Estimates, from a fitted model

# ML-estimated formation enthalpy [eV per atom]; ML-estimated Young's modulus [GPa]; ML-estimated total thermal conductivity [W m⁻¹ K⁻¹]; ML-estimated Debye temperature [kelvins]; ML-estimated volume per atom [Å³]
TiPd4 = -0.47 196 37.7 320 14.62
La2O5 (C2/c) = -2.8 133 2.65 380 14.21
Y2Co7 = -0.19 120 12.7 300 14.57
iridium(III) selenide (Ir2Se3) = -0.37 161 6.8 280 18.23
Sr3Ag = -0.14 19.1 11.9 150 42.9
Y2TeO5 = -3.0 120 2.14 370 14.66
Rb6Sn2S6O = -1.3 22.8 0.68 170 31.6
Sn3P4 = -0.15 77 5.1 290 22.5